Surrogate-model predictions

| Crystal | Method | Remark | Result |
|---|---|---|---|
| TaNi2(001) on hexagonal GaN(10-10) | ML-predicted r2SCAN+rVV10 | this method failed a lab check: work of separation | work of separation per unit area 2.79 J/m^2 |
| Cu3TaS4(110) on La2Si2O7(011) | ML-predicted r2SCAN+rVV10 | - | work of separation per unit area 1.02 J/m^2 |
| P4mm BaTiO3(210) on Pm-3m CsAu(110) | ML-predicted r2SCAN+rVV10 | - | work of separation per unit area 0.81 J/m^2 |
| In(101) on FePt(101) | ML-predicted r2SCAN+rVV10 | - | work of separation per unit area 2.36 J/m^2 |
| YPt3(110) on NaBr(100) | ML-predicted r2SCAN+rVV10 | this method failed a lab check: work of separation | work of separation per unit area 0.69 J/m^2 |
| Ru(0001) on PrAlO3(0001) | ML-predicted r2SCAN+rVV10 | this method failed a lab check: work of separation | work of separation per unit area 1.36 J/m^2 |
| CdTe(111)B on CdAs2(100) | ML-predicted r2SCAN+rVV10 | - | work of separation per unit area 0.81 J/m^2 |
| Au(111) on Ti5Se4(110) | ML-predicted r2SCAN+rVV10 | - | work of separation per unit area 1.34 J/m^2 |
| LaSeF(10-12) on Ge(110) | ML-predicted r2SCAN+rVV10 | - | work of separation per unit area 1.09 J/m^2 |
| Rh(111) on IrSi(010) | ML-predicted r2SCAN+rVV10 | - | work of separation per unit area 4.37 J/m^2 |
| AlSb(110) on RbSmO2(10-14) | ML-predicted r2SCAN+rVV10 | - | work of separation per unit area 0.72 J/m^2 |
| Bi3Se4(0001) on Cu3PSe4(010) | ML-predicted r2SCAN+rVV10 | this method failed a lab check: work of separation | work of separation per unit area 0.26 J/m^2 |
| NbRu(101) on TiGe2(010) | ML-predicted r2SCAN+rVV10 | - | work of separation per unit area 3.26 J/m^2 |
| Hf(10-10) on PtS2(0001) | ML-predicted r2SCAN+rVV10 | this method failed a lab check: work of separation | work of separation per unit area 3.53 J/m^2 |
| Fe(110)/Cu2O(111) | ML-predicted r2SCAN+rVV10 | this method failed a lab check: a work of adhesion's change between two substrates | interface separation energy 2.68 J/m^2 |
| Cu3Au(111) on TaC(001) (rock salt structure) | ML-predicted r2SCAN+rVV10 | this method has passed no lab check, and failed one on pairs that react | interface separation energy 2.21 J/m^2 |
| Ni(111)/Si-terminated W5Si3(110) | ML-predicted r2SCAN+rVV10 | this method has passed no lab check, and failed one on pairs that react | interface separation energy 4.35 J/m^2 |
| Al3Sc(111)/TiC(001) | ML-predicted r2SCAN+rVV10 | this method has passed no lab check, and failed one on pairs that react | interface separation energy 2.26 J/m^2 |
| CuS2(110) on ScPd3(100) | ML-predicted r2SCAN+rVV10 | - | work of separation per unit area 3.14 J/m^2 |
| Fm-3m PtSn2(111) on Fm-3m HoS(100) | ML-predicted r2SCAN+rVV10 | - | work of separation per unit area 1.22 J/m^2 |
| I4/mcm Cr5B3(101) on I4/mmm K2HgO2(001) | ML-predicted r2SCAN+rVV10 | this method failed a lab check: work of separation | work of separation per unit area 0.69 J/m^2 |
| BaHfN2(001) on NaInSe2(10-14) | ML-predicted r2SCAN+rVV10 | - | work of separation per unit area 0.76 J/m^2 |
| Sc2C(01-11) on PrMg2(110) | ML-predicted r2SCAN+rVV10 | - | work of separation per unit area 1.84 J/m^2 |
| LaPb3(111) on Al(111) | ML-predicted r2SCAN+rVV10 | - | work of separation per unit area 1.33 J/m^2 |